Machine-learning estimates, not calculations

[ML-predicted r2SCAN+rVV10] ZrTe3(001)/rhombohedral BaTiO3(11-20) junction (remark: this method failed a lab check: work of separation): work of separation = 0.44 J m-2
[ML-predicted r2SCAN+rVV10] TiRu(110)/BaMg2Sb2(10-11) junction (remark: this method failed a lab check: work of separation): work of separation = 1.64 J m-2
[ML-predicted r2SCAN+rVV10] Be(0001)/rhombohedral MoS2(0001) junction (remark: this method failed a lab check: work of separation): work of separation = 0.32 J m-2
[ML-predicted r2SCAN+rVV10] YCu5(10-10)/Zr2Ni(101) junction: work of separation = 3.15 J m-2